Estimated by a model fitted to DFT

When Fd-3m YRh2(110) on P4/mmm CoPt(100) is calculated with surrogate r²SCAN+rVV10, the work of separation is 4.53 J/m^2.
When tetragonal hafnium dihydride (101) deposited on monoclinic neodymium diselenide (100) is calculated with surrogate r²SCAN+rVV10 (remark: this method failed a lab check: work of separation), the work of separation is 1.23 J/m^2.